These calculated values have been blurred a little, so none is exact

{"formula": "monoclinic HfO2", "sg": "P21/c", "case": "Al on Hf's site next to Si on Hf's site", "xc": "approximate HSE06", "remark": "some electrons of Al_Hf–Si_Hf(-3) may be the host's own", "(−/3−) charge transition level above the VBM [eV]": 5.33}
{"formula": "hexagonal SiC", "sg": "No. 186", "case": "vacancy-mediated O diffusion on the Si sublattice, 4H, net charge 0, unpaired electrons: 2", "xc": "approximate r2SCAN", "remark": "In r2SCAN the search met a form with two or more host atoms on other elements' sites, 5.6 eV under the path's top; The r2SCAN search in 96 sites also met a path whose top is at only about 6.6 eV; If the spin changes on the way, to 0 unpaired electrons, the barrier in r2SCAN could be as low as 5.44 eV; If the spin changes on the way, to 0 unpaired electrons, the barrier in HSE06 could be as low as 5.82 eV, or lower if opposite spins part; In r2SCAN, in the smaller cell, this record's own spin lies at only 6.23 eV at the highest saddle of the path with 0 unpaired electrons", "migration barrier in the (0 0 1) plane [eV]": 7.44}
{"formula": "α-GaN", "case": "F substituting for N paired with F substituting for N", "xc": "approximate HSE06", "(2+/0) charge transition level below the CBM [eV]": 1.41}
{"formula": "monoclinic ordered Hf0.5Zr0.5O2", "sg": "No. 7", "case": "N substituting for O paired with N substituting for O, an ordered alloy", "xc": "approximate HSE06", "complex binding energy (neutral defects, positive if bound) [eV]": 1.45}